Machine-learning estimates, not calculations

Q: What does ML-estimated r²SCAN+rVV10 give for P-3m1 PtSe2(0001) on Pm-3m ScPd3(111)?
A: The interface separation energy is 1.6 J m-2.